Formula & Space group & Method & mh [m0] \\
\hline
HfLaO5Sb & P2/m & ML-r2SCAN+rVV10 & 1.83 \\
BaO5PtY2 & P4/mbm & ML-DFT-r2SCAN & 2.29 \\
Cl9Rb3Sc2 & R-3c & ML-r2SCAN+rVV10 & 2.36 \\
C3H6NaO7V & P-1 & ML-r2SCAN+rVV10 & 14.0 \\
CaNb2O6 & P63/mcm & ML-DFT-r2SCAN & 2.28 \\
Tl2HfO3 & P212121 & ML-DFT-r2SCAN & 1.86 \\
Cs2Hg2Pu2S3Se3 & P1 & ML-r2SCAN+rVV10 & 7.0 \\
Cs3Ba2NpO6 & P-1 & ML-DFT-r2SCAN & 21.7 \\